Estimates, from a fitted model

For each compound: ML-estimated band gap [eV]; ML-estimated thermal conductivity [W/mK]
Ba3STe2 3.1 2.73
Na4Ge3P4S18 2.9 1.48
La4Fe(NbS5)2 0.50 1.05
Ni(GaSe2)2 1.2 3.68
Bi2Te2.8Se0.2 (R-3m) 0.20 1.13
RbLi6TaO6 5.1 1.86
Gd0.3Y0.7H3 2.5 4.02
Cr0.8Ga0.2I3 1.2 0.74
Na7VN4 1.8 2.98
Cu0.1Ga1.8S2.9 2.6 2.95
SbH6NO4 4.3 0.94
MoS1.93Te0.07 1.7 44.5
KGe5TbO12 4.7 2.39
Ca3La6Y2HgS16 2.5 1.01
Os0.2Ni0.8AsS 0.79 6.7
Cs2Mg0.75Zn0.25Ge3Se8 (P2_12_12_1) 2.1 0.57
PtSe 0.76 11.3
FeSe2H 0.9 4.94
Rb2NaSbCl6 3.1 0.50
LiNdTe2 1.6 1.37
Sr2K0.1In0.9SbSe5 1.9 0.59
Sn0.28Al0.72Bi2Te4 0.33 0.61
Sb2Se2.98O0.02 1.1 0.88
Eu0.8Cd0.2Ga2Te4 (Imma) 1.2 0.89